Estimates, from a fitted model

For each compound: ML-estimated highest optical phonon frequency [cm^-1]; ML-estimated enthalpy of formation [eV/atom]; ML-estimated thermal conductivity [W/(m K)]; ML-estimated fusion temperature [kelvins]; ML-estimated shear modulus μ [gigapascals]
Co10Sc11N2: 460, -0.59, 8.5, 1438, 52
Tm3NiO: 350, -1.48, 11.3, 1666, 48.4
Ba6Mg3Ge2Ir2O17: 740, -2.52, 2.36, 1785, 54
VTbS4: 470, -1.42, 2.22, 1445, 23.3
MgTe3Sn: 240, -0.52, 0.76, 958, 14.4
InH9P4I2Br3O: 2400, -0.41, 0.95, 441, 5.1
Ce4Zn3Si4Pt3O20: 970, -2.70, 2.88, 1784, 56
RbGaO2: 740, -2.14, 4.24, 1670, 32.8